Machine-learning estimates, not calculations

Calculations on R-3m Sb(01-15) on P42/mnm CoGa3(111) with ML-predicted r2SCAN+rVV10 yield a work per unit area to separate the interface into two free surfaces of 1.22 J/m^2.

With ML-predicted r2SCAN+rVV10, we obtain for Na(110) on top of ZrSiO₄(100) (remark: this method failed a lab check: a work of adhesion's change between two substrates) a reversible work per unit area to separate the interface into two free surfaces of 0.72 J/m^2.